Read every value below as a machine-learned estimate of what the stated method would give, not as a calculation or measurement. Some random noise has been added.

For Bi on the Si sublattice at the interface of SiGe(110) with an overlayer of Pt₇Cu (relaxed from COD 9017665) (remark: an idealized interface), we find the ML-r²SCAN segregation energy to be -1.3 eV.
The ML-HSE number for the binding energy (drop in energy from two distant neutral defects to one neutral pair) of the first-neighbour pair formed by the Te-on-Se substitution and the Cl_Se substitutional defect in monolayer WSe₂ is 0.81 eV.
The value we adopt for the ML-HSE pair binding energy (energy released on pairing) for neutral defects of Sb_Ge–Coᵢ in zinc-blende SiGe (compositionally ordered alloy) is 0.5 eV.
Using ML-HSE, we find that the pairing energy (neutral pair from neutral constituents, energy released on pairing) for a complex of a Ti dopant on a Si site and an Al dopant on a Si site in 4H-silicon carbide (P63mc) is 0.7 eV.
Using ML-HSE, we find that the binding energy of the complex for neutral defects (isolated defects minus complex) for S at an interstitial site complexed with substitutional Sc on the Al site in θ-Al₂O₃ (C2/m, monoclinic) is 1.0 eV.
In the case of a Sb atom occupying a Ge lattice site complexed with Pt in an interstitial position in zinc-blende Si$_{0.5}$Ge$_{0.5}$ (compositionally ordered alloy), the E$_{b}$ (neutral pair from neutral constituents, energy released on pairing) from ML-HSE is 0.5 eV.
